Estimated by a model fitted to DFT

| formula | method | remark | work of separation [J/m²] |
|---|---|---|---|
| Im-3m W(111)/P-3m1 Pr2O2Se(0001) interface | ML-estimated r2SCAN+rVV10 | this method failed a lab check: work of separation | 2.08 |
| W(110) on N-terminated Ta2N(11−21) | ML-estimated r2SCAN+rVV10 | this method has passed no lab check, and failed one on pairs that react | 3.93 |
| P-43m Cu3TaSe4(100)/P2_1/m ZrSe3(001) interface | ML-estimated r2SCAN+rVV10 | - | 0.46 |
| P-3m1 Ni2In3(10-10)/P4/mmm TiAl(101) interface | ML-estimated r2SCAN+rVV10 | - | 2.83 |
| P6_3/mmc LiO(11-20)/Pm-3m PbTiO3(100) interface | ML-estimated r2SCAN+rVV10 | - | 1.52 |
| P63/mmc Hf(0001) on I4/mmm Hf3Te2(001) | ML-estimated r2SCAN+rVV10 | - | 1.66 |
| Fd-3m LuIr2(111) on C2/c ZnSiO3(100) | ML-estimated r2SCAN+rVV10 | this method failed a lab check: work of separation | 3.44 |
| Au(001) on corundum-structured Al2O3(01−12) | ML-estimated r2SCAN+rVV10 | this method failed a lab check: a work of adhesion's change between two substrates | 0.87 |
| Fm-3m Ni(100) on I-42m Ag2BaGeS4(110) | ML-estimated r2SCAN+rVV10 | this method failed a lab check: work of separation | 1.83 |
| Ca(001) on HfSi2(111) | ML-estimated r2SCAN+rVV10 | this method has passed no lab check, and failed one on pairs that react | 2.3 |
| R-3 ZnSnF6(01-12) on R-3 ZnPtF6(01-12) | ML-estimated r2SCAN+rVV10 | - | 1.01 |
| Im-3m Fe(100)/F-43m YPtSb(110) interface | ML-estimated r2SCAN+rVV10 | this method failed a lab check: work of separation | 2.4 |
| Sc(0001) on Mo-ended Mo3Si(001) (A15 structure) | ML-estimated r2SCAN+rVV10 | this method has passed no lab check, and failed one on pairs that react | 3.56 |
| Fm-3m ZrC(100)/Pm-3n Nb3Sn(100) interface | ML-estimated r2SCAN+rVV10 | - | 2.91 |
| I4/mmm Sr4P2O(101)/Pbcm PbO(100) interface | ML-estimated r2SCAN+rVV10 | - | 0.55 |
| CuZn(110) on WSi2(110) | ML-estimated r2SCAN+rVV10 | this method has passed no lab check, and failed one on pairs that react | 2.93 |
| Pm-3n V3Sb(100)/Fm-3m SrF2(111) interface | ML-estimated r2SCAN+rVV10 | this method failed a lab check: work of separation | 0.83 |
| Fd-3m TiW(100) [bcc (100)] on P63/mmc Ti(0001) | ML-estimated r2SCAN+rVV10 | - | 4.2 |
| Pm-3n V3Ge(111)/R-3m Pt3Te4(0001) interface | ML-estimated r2SCAN+rVV10 | - | 2.73 |
| Pm-3m Ni3Si(100)/I222 Ag2BaSnS4(001) interface | ML-estimated r2SCAN+rVV10 | this method failed a lab check: work of separation | 2.66 |
| I4/mmm In(101)/P2_12_12_1 KAs(010) interface | ML-estimated r2SCAN+rVV10 | this method failed a lab check: work of separation | 0.37 |
| Fd-3m MgCu2(110)/R3m InSe(0001) interface | ML-estimated r2SCAN+rVV10 | this method failed a lab check: work of separation | 0.83 |
| Pnnm CrB4(101)/Pm-3m CsPbF3(100) interface | ML-estimated r2SCAN+rVV10 | this method failed a lab check: work of separation | 0.63 |
| Fm-3m LaS(100)/P6_3/mmc Be(0001) interface | ML-estimated r2SCAN+rVV10 | - | 1.84 |